Crystal	Symmetry	System	Method	Remark	Result
V₃SbO₉	Cc, no. 9	-	ML-r2SCAN and HSE06	-	largest clamped film e31f 0.223 C/m²
Pd3P2S8	P-3m1	F on S's site, in the growth that favours it most	ML-r2SCAN+rVV10 with HSE06 band edges	further charges may be stable	formation energy with Fermi level at valence band top (charge -1) 3.42 eV
La₂NpGaO₆	P2₁/c, no. 14	-	ML-r2SCAN+U	-	mean field temperature 14.8 K
Sm2Hf3GaCo4	P63/mmc	-	ML-r²SCAN	-	sunlight absorbed by an opaque piece 42.9 %
ZnHfAsP	I212121	As vacancy, in the growth that favours it most	ML-r2SCAN with HSE06 band edges	further charges may be stable	formation energy with Fermi level at valence band top (charge 0) 2.48 eV
caesium metaarsenite (CsAsO₂)	Pbcm, no. 57	-	ML-r²SCAN	-	vibrational free energy (600 K) -138 meV/atom
BaMnFeRuO₈	C2, no. 5	-	ML-r2SCAN+U	-	distance to the next valence band of its spin 0.175 eV
Tc₃Al₂Sn₄	C2/m, no. 12	-	ML-r²SCAN	-	lowest plasmon 17.6 eV
Ag2WIn	I4/mmm	-	ML-r²SCAN	-	permittivity at 633 nm (ε2) 20.8
K₃ZnSI₃O₉	P3m1, no. 156	at 300 kelvin	ML-r²SCAN	-	frequency below which heat is carried (50%) 37.8 cm-1
Pt₄ScAl₃	R-3m, no. 166	-	ML-r²SCAN	-	wavelength (dip in reflectance) 416 nm
Sn₂SbTe	R-3m, no. 166	-	ML-r2SCAN+rVV10	-	resistivity times mean free path along best axis 11.3 ×10⁻¹⁶ Ω m²
Mg₈CuPt₂	C2/m, no. 12	-	ML-r²SCAN	-	permittivity at 633 nm (ε1) -16.9
YRuAl	Pbcm	-	ML-r²SCAN	-	absorption of a small sphere in water (400 to 700 nm) 14.2 μm²/μm³
Na₂Tl₁₄GaSn₄Ir	P3m1, no. 156	-	ML-r²SCAN	-	least unscreened plasma energy over polarisations 2.54 eV
TiV₂Ni	Immm, no. 71	-	ML-r²SCAN	-	highest plasma frequency 4.31 eV